Output of a DFT surrogate for known or invented materials (not simulated directly)

ML-r2SCAN+U predicts that trigonal TaNiVO6 (P-31c, trigonal) has a hole mass of 2.8 m_e.

ML-HSE gives the N self-interstitial in orthorhombic C2HN3PbS (Pbca, orthorhombic) (remark: further charges may be stable) a transition level above valence band (0/-1) of 1.2 eV.

ML-r2SCAN+rVV10 gives the I4/mmm Ca4Bi2O (001)/I4/mmm Ca4Sb2O (001) interface (remark: this method failed a lab check) a work of separation of 0.9 J/m².

ML-r2SCAN+rVV10 gives triclinic Dy2Pd5O13 (P-1, triclinic) a shear modulus of 71 GPa.

ML-r2SCAN+rVV10 gives amorphous Sn3Sb63Te34 (remark: a learned potential made the glass) a formation energy of 0.1 eV/atom.

ML-r²SCAN gives monoclinic PbTi3S7 (P21/m, monoclinic) an electronic permittivity by r2SCAN of 12.

ML-r²SCAN predicts that the (10-14) face of hexagonal Fe3Sn2Ge (P6/mmm, hexagonal) has a work function of 4.4 eV.

ML-r²SCAN predicts that a neutral vacancy on the Ni sublattice in tetragonal La3Ni4B4C3 (I4/mmm, tetragonal) (μ_Ni at the Ni-rich limit) has a formation energy of 1.6 eV.